Estimates, from a fitted model

# ML-estimated elastic constant c11 [GPa]; ML-estimated modulus of rigidity [gigapascals]
Mo<sub>3</sub>P<sub>5.8</sub>Te<sub>1.2</sub> [Im-3m, #229] is 262 90
YbOs<sub>2</sub>Au<sub>20</sub> intermetallic is 194 32.2
cesium gadolinium oxide (CsGdO<sub>2</sub>) is 141 38.6
HoRh2Ge2C is 240 58
lithium aluminum nitride (Li<sub>3</sub>Al<sub>3</sub>N<sub>4</sub>) is 272 99
K<sub>0.9</sub>Ba<sub>0.1</sub>Ga<sub>3</sub> intermetallic is 63 22.3
lutetium germanide (LuGe<sub>12</sub>) is 127 43.7
NaY<sub>3</sub>Ga<sub>4</sub>Ni<sub>9</sub> intermetallic is 176 54
Mg3ZrAl2C4 is 286 90
Al2 Fe3 O12 S2 is 184 51
FeF [P63/mmc] is 126 31.2
Ge5AlC2 is 178 69
Mn<sub>0.98</sub>Mg<sub>0.01</sub>Ca<sub>0.009</sub>Sr<sub>0.001</sub>CO<sub>3</sub> is 223 47.7
Mn<sub>2.43</sub>Cd<sub>0.47</sub>Ca<sub>0.12</sub>Al<sub>1.94</sub>B<sub>0.04</sub>Si<sub>3</sub>O<sub>12</sub> is 307 93
Cu0.9Mn0.1 is 172 51
rubidium silver bismuth iodide (Rb<sub>2</sub>AgBiI<sub>6</sub>) is 32.4 7.4
Ca<sub>0.081</sub>Mg<sub>0.069</sub>Fe<sub>2.1937</sub>Al<sub>1.9</sub>Si<sub>3</sub>Co<sub>0.7312</sub>O<sub>12</sub> is 304 94
europium gadolinium selenide (EuGd<sub>2</sub>Se<sub>4</sub>) is 102 29.6
CdAu<sub>2</sub> intermetallic is 151 25.8
O7 S3 Ti2 Yb4 is 239 60
Sr2HfPtO6 [Fm-3m] is 317 83
Nb5Sc is 198 33.8
Mo<sub>3</sub>Sb<sub>2.33</sub>Te<sub>4.67</sub> is 123 34.0
Sr0.19La1.81CuO4 is 251 71